HoTl (Pm-3m), (111) surface
functional: ML-r2SCAN
work function: 3.65 eV